Machine-learning estimates, not calculations

The Re_Ga-Ta_Ga pair in wurtzite GaN was studied in surrogate HSE06, where its stabilization energy of the pair in Re_Ga(+1) + Ta_Ga(+2) → Re_Ga–Ta_Ga(+3) equals -0.63 eV.
Within ML-estimated HSE06, the nearest-neighbour configuration of the Hf_In substitutional defect and substitutional Na on the Zn site in InGaZnO4 in P2/m (an ordered alloy) is found to have a complex binding energy, Hf_In(+1) + Na_Zn(0) → Hf_In–Na_Zn(+1) of 0.18 eV.
Within ML-estimated HSE06, a Hf vacancy beside substitutional Ge on the Hf sublattice in HfZrO4 in Pc (an ordered alloy) is found to have a charge-neutral pair binding energy of 0.73 eV.
Within ML-predicted HSE06, the first-neighbour pair formed by an extra Fe atom between lattice sites and one La atom in place of a host Ga atom in β-Ga2O3 in C2/m is found to have a defect-pair binding energy for La_Ga(0) + Fe_i(+2) → La_Ga–Fe_i(+2) of 0.14 eV.
The V_In-C_i complex in bixbyite In2O3 was studied in ML-predicted HSE06, where its binding energy (positive if they attract) (v_In(0) + C_i(+2) → v_In–C_i(+2)) equals 4.94 eV.
Be on the Si sublattice as a nearest neighbour of Nb substituting for Si in β-Si3N4 was studied in ML-HSE06, where its defect-pair binding energy for Be_Si(-1) + Nb_Si(+1) → Be_Si–Nb_Si(0) equals 0.96 eV.
Within estimated HSE06, a Li_i interstitial beside Si on the As site in zinc-blende GaAs is found to have a binding energy (positive if they attract) (between neutral defects) of 1.72 eV.
Sc on Hf's site next to Ta on Hf's site in monoclinic HfO2 was studied in ML-estimated HSE06, where its fixed-charge binding energy for Sc_Hf(-1) + Ta_Hf(+1) → Sc_Hf–Ta_Hf(0) equals 0.29 eV.
Within surrogate HSE06, the Pd_Si-Pt_Si pair in silicon is found to have a binding energy (positive if they attract) (Pd_Si(+1) + Pt_Si(+1) → Pd_Si–Pt_Si(+2)) of 0.8 eV.
Titanium at a zirconium site beside a selenium atom occupying an oxygen site in monoclinic ZrO2 was studied in ML-HSE06, where its binding energy in the neutral charge state equals 0.63 eV.
Sb on the Al site beside a Be_Al substitution in wurtzite AlN in P63mc was studied in surrogate HSE06, where its complex binding energy for total charge -1 equals 0.33 eV.
Substitutional N on the S sublattice next to Zr at a Zn site in zinc-blende ZnS in F-43m was studied in estimated HSE06, where its energy released by the reaction N_S(-1) + Zr_Zn(+2) → N_S–Zr_Zn(+1) equals 1.46 eV.